Properties predicted by machine learning.

1. Ca4Rh3Ag (Im-3m), (321) surface: ML-r2SCAN surface energy 0.94 J m⁻²